1. Ra7AgGe7F43 (Fm-3m): ML-HSE estimated band gap Eg 5.88 eV
2. strontium zirconium niobium nitride SrZr6Nb4N12 (P2/m, monoclinic): ML-r²SCAN resistivity ρ at 300 K 71 uOhm cm
3. single-layer PtS2 in contact with CoSi2 (111): ML-r2SCAN+rVV10 unrelaxed separation energy per unit area 0.58 J/m^2
4. InCo3Sn4S7 (R-3m): ML-r2SCAN+rVV10 E_f -0.42 eV/atom